{"compound": "tetragonal Ag₄TlCs₃Ge₄Se₁₂", "space_group": "P4cc, no. 103", "system": "temperature: 300", "method": "ML-r²SCAN", "mean lattice thermal conductivity with one isotope of each element at 300 K by the Boltzmann equation in r2SCAN [W/(m K)]": 0.240}